Machine-learning estimates, not calculations

Calculations on interstitial bromine diffusion in ZnTe (1- charge state) with ML-predicted r²SCAN yield a migration barrier of 1 eV.
Calculations on interstitial hydrogen diffusion in α-quartz GeO₂ (1- charge state) with estimated HSE06 yield a migration barrier of 0.63 eV.
Calculations on interstitial arsenic diffusion in cuprite Cu₂O (1- charge state) with ML-estimated HSE06 yield a migration barrier of 0.7 eV.
Calculations on interstitial gold diffusion in rutile TiO₂ (1- charge state) with surrogate r²SCAN yield a migration barrier of 1.14 eV.
With ML-predicted r²SCAN, we obtain for interstitial iron diffusion in diamond-cubic C (2+ charge state) a migration barrier of 2 eV.
Calculations on interstitial scandium diffusion in rutile SnO₂ (1+ charge state) with ML-r²SCAN yield a migration barrier of 0.94 eV.
Calculations on interstitial chlorine diffusion in zircon-type ZrSiO₄ (3+ charge state) with ML-predicted r²SCAN yield a migration barrier of 1.2 eV.
With estimated r²SCAN, we obtain for Al migration by the interstitial mechanism in SrTiO3 (I4/mcm) (tetragonal, charge +3) a migration barrier of 0.82 eV.
Calculations on Sc migration by the vacancy mechanism in ZnS (F-43m) (zinc-blende, on Zn's site, paired with a vacancy of Zn, charge -1) with estimated r²SCAN yield a migration barrier of 1.44 eV.
Calculations on the lutetium–vacancy pair moving on the aluminum sublattice in AlN (3- charge state) with ML-HSE06 yield a migration barrier of 2.86 eV.
Calculations on Ru migration by the vacancy mechanism in Si (Fd-3m) (diamond-cubic, on Si's site, paired with a vacancy of Si, charge -2) with ML-estimated r²SCAN yield a migration barrier of 1.8 eV.
Calculations on Mo migration by the vacancy mechanism in ZrO2 (P21/c) (monoclinic, on Zr's site, paired with a vacancy of Zr, charge -2) with ML-predicted r²SCAN yield a migration barrier of 3.09 eV.